Estimates, from a fitted model

compound | ML-estimated Debye temperature [kelvin]
Fe2 Mn1 = 440
Ni4 O14 Rb2 Se3 = 340
As1 Pt1 Sb1 = 330
As1 Hf1 Ni2 (I4/mmm) = 290
B2 C1 Ca1 = 780
Ir1 Lu1 P1 (I41md) = 250
Ho1 Sc1 Zn1 = 260
Ir4 La1 P12 = 440